A fitted model's guesses for known or invented materials (not simulated directly).

Q: What does ML-r2SCAN give for Ba₃Pd₂Ir₄ (space group No. 12)?
A: The elastic constant (C13) is 54 GPa.

Q: What does ML-r2SCAN give for Ba2Ag3Al (space group Cm)?
A: The elastic constant (C13) is 25 GPa.

Task: estimate the ML-r2SCAN result for Ti₃Mo(PO₄)₆ (space group No. 146).
Answer: elastic constant (C13) 45 GPa

Q: What does ML-r2SCAN give for Ce₅Sc₄Zn₄ (space group No. 87)?
A: The elastic constant (C13) is 33 GPa.

Q: What does ML-r2SCAN+U give for Sc₂GaPO₆ (space group No. 146)?
A: The elastic constant (C13) is 43 GPa.

Task: estimate the ML-r2SCAN result for Hg₂AlF₅ (space group No. 13).
Answer: elastic constant (C13) 38 GPa

Task: estimate the ML-r2SCAN result for CoRhSe2 (space group P2).
Answer: elastic constant (C13) 46 GPa

Q: What does ML-r2SCAN+U give for Sr₃Hf₂ThCl₆F₁₂ (space group No. 75)?
A: The elastic constant (C13) is 35 GPa.

Task: estimate the ML-r2SCAN+U result for La₄Ti₂ReO₁₂ (space group No. 148).
Answer: elastic constant (C13) 112 GPa

Q: What does ML-r2SCAN give for Er₄MgMnTe₄S₄ (space group No. 13)?
A: The elastic constant (C13) is 40 GPa.

Task: estimate the ML-r2SCAN result for Sc₃Rh₂Hf (space group No. 65).
Answer: elastic constant (C13) 90 GPa

Task: estimate the ML-r2SCAN result for La₃Si₂O₈F (space group No. 15).
Answer: elastic constant (C13) 82 GPa